These calculated values have been blurred a little, so none is exact.

If approximate r2SCAN meta-GGA is used for the C-doped Mo Σ3(111) grain boundary (interstitial site 1), the resulting segregation energy per defect is -2.18 eV.
The approximate r2SCAN meta-GGA result for the interface segregation energy E_seg with respect to bulk Si of Si0.75Ge0.25 on (110) Si with Mg substitution for either Ge or Si at the interface (1.19×10¹⁴ cm⁻²) (remark: another sort of site lies lower; the alloy is an ordered stand-in) is about -0.3 eV.
The table lists the approximate HSE06 hybrid DFT E_bind (Fermi level at the conduction band minimum, > 0 is attractive) for a vacancy–H defect pair (V_{Zn}–H_{i}) in zinc-blende ZnS as about -0.01 eV.
In approximate r2SCAN meta-GGA, the minimum segregation energy associated with tin in cobalt at 400 K is about -1.0 eV.
Approximate HSE06 hybrid DFT predicts the E_bind (neutral defects, > 0 is attractive) for a S–Cl defect pair (S_{Si}–Cl_{i}) in Si (elemental silicon) to be 2.22 eV.
The metastable charge-state transition level (+/0) under the CBM that approximate HSE06 hybrid DFT assigns to a Cl–vacancy defect pair (Cl_{S}–V_{Zn}) in zinc-blende ZnS (remark: the host may rearrange around Cl_S–v_Zn(+1)) is 2.8 eV.
For an O–O defect pair (O_{F}–O_{F}) in fluorite calcium difluoride (remark: the host may rearrange around O_F(+1)), approximate HSE06 hybrid DFT gives the E_bind ((O_{F}-O_{F})[+] from O_{F}[0] + O_{F}[+], > 0 is attractive) as 3.9 eV.
System: C on Al's site next to interstitial H in alpha-Al2O3 (R-3c) (remark: C_Al–H_i(-2) has rearranged away from the named sites); functional: approximate PBE0; E_bind ((C_{Al}-H_{i})[2-] from C_{Al}[-] + H_{i}[-], > 0 is attractive): about 3.79 eV.
